compound; method; remark; modulus of elasticity [GPa]
melt-quenched amorphous Mo61Al39; ML-r2SCAN meta-GGA; "a learned potential made the glass; the modulus is about 15% above a fully relaxed glass's"; 170
glassy Hf0.53Si0.47O1.24N0.507; ML-r²SCAN+rVV10; a learned potential made the glass; 134
glassy 59.2Ga2O3·33.3SrO·7.5In2O3; ML-r²SCAN+rVV10; a learned potential made the glass; 90
amorphous Zn48Ga25Si23In4 oxide; ML-r²SCAN+rVV10; a learned potential made the glass; 88
amorphous La65Ta35 oxide; ML-r²SCAN+rVV10; a learned potential made the glass; 85
glassy Si6C47H47 (density 2.378 g/cm³); ML-r²SCAN+rVV10; a learned potential made the glass; 247
amorphous Ni74Y21Hf5 oxide; ML-r²SCAN+rVV10; a learned potential made the glass; 108
glassy Ta70N30; ML-r2SCAN meta-GGA; "a learned potential made the glass; the modulus is about 15% above a fully relaxed glass's"; 224
melt-quenched amorphous Fe55Mo16Al7Si22; ML-r2SCAN meta-GGA; "a learned potential made the glass; the modulus is about 15% above a fully relaxed glass's"; 162
glassy 56.6TiO2·15.6La2O3·27.7SrO; ML-r²SCAN+rVV10; a learned potential made the glass; 83
melt-quenched amorphous Fe63Co25B12; ML-r2SCAN meta-GGA; "a learned potential made the glass; the modulus is about 15% above a fully relaxed glass's"; 162
glassy 55ZnO·20.1SiO2·19WO3·5.8Ga2O3; ML-r²SCAN+rVV10; a learned potential made the glass; 68